All values below are estimates from a machine-learned model of what the named method would give, not calculations or measurements. Some random noise has been added.

The estimated HSE06 functional places the defect-pair binding energy (all species neutral, positive for attraction) for a single As atom replacing O and the O monovacancy on neighbouring sites in Sc2O3 at 4.34 eV.
When a film of Sn(100) on Si-ended Ti3SiC2(0001) (312 MAX structure) with an amount of P equivalent to 1 ML at the interface (remark: not checked against measurements) is treated with estimated r2SCAN, the relaxed separation energy per unit area is 0.32 J/m2.
If estimated HSE06 is used for one B atom in an interstitial position directly beside the Cd-on-Ge substitution in SiGe, ordered as zinc blende (the real alloy is random), the resulting pair binding strength (energy by which the neutral pair lies below its separate neutral constituents) is 2.0 eV.
The estimated r2SCAN+rVV10 value of the relaxed separation work for Mo(110) bonded to zircon-type ScPO4(100) with 7.9 O atoms per square nanometre in between (remark: this method failed a lab check: a work of adhesion's change between two substrates) is about 0.8 J/m².
Based on estimated HSE06, the pair dissociation energy (energy needed to split the neutral pair into isolated neutral defects) for an extra Ru atom between lattice sites and the Mg-on-Si substitution side by side in SiGe (F-43m) is estimated at about 2.1 eV.
The estimated HSE06 functional places the trap binding energy (last interstitial only, all species neutral, positive if trapped) for interstitial Zn held at a monovacancy with three Se substituted in its first shell in germanium at 2.4 eV.
For the work of separation (relaxed, with the impurity staying on whichever surface gives the lower energy) for WO2(111) (tugarinovite structure) coated with Pb(001), with a sheet density of 1.2e15 S atoms per cm² at the boundary (remark: not checked against measurements), the estimated r2SCAN value is 0.8 J/m2.
Based on estimated r2SCAN, the segregation energy (negative when the best interface site is more stable than a site inside the semiconductor) for TaRh3 on Si(001) with Ti at an interstitial site at the interface (remark: an idealized interface) is estimated at -2.54 eV.
For the nearest-neighbour pair of one Zn atom in place of a host Si atom and Ta at an interstitial site in SiGe, ordered as zinc blende (the real alloy is random), estimated HSE06 gives the binding energy (neutral pair relative to its separate neutral parts, positive if bound) as 1.8 eV.
The value we adopt for the estimated HSE06 neutral-pair binding energy (positive when the pair is more stable than its separate neutral parts) of Co substituting for Zn as a nearest neighbour of N occupying one O site in wurtzite ZnO is about 2.6 eV.
This section concerns a single Sb atom replacing Si at the interface of V (bcc) on SiGe(001) (remark: an idealized interface), whose bulk-to-interface transfer energy (dopant energy at the best interface site minus that in the semiconductor) in estimated r2SCAN is about -0.8 eV.
The estimated HSE06 data give the sequential binding energy (energy with which the preformed neutral cluster holds one further neutral interstitial) for a single Ta interstitial added to a vacancy with three Al on neighbouring lattice sites in silicon as about 2.11 eV.
The value we adopt for the estimated r2SCAN relaxed work of separation (impurity left on the energetically preferred surface) of an interface holding 9.6e14 C atoms per square centimetre between Ba(110) and N-ended antiperovskite-type Ti3AlN(001) (remark: not checked against measurements) is about 2.1 J/m2.
The estimated r2SCAN data give the segregation energy (best interface site versus semiconductor bulk, negative values favour pile-up) for one Cr atom in an interstitial position at an interface site in the ZrGe/SiGe(001) stack (remark: an idealized interface) as -2.41 eV.
We report the estimated HSE06 overall cluster binding energy (all species neutral, positive when more stable than the fully separated parts) for a complex of one vacancy and one Te and two Sn on adjoining lattice sites in germanium as 3.5 eV.
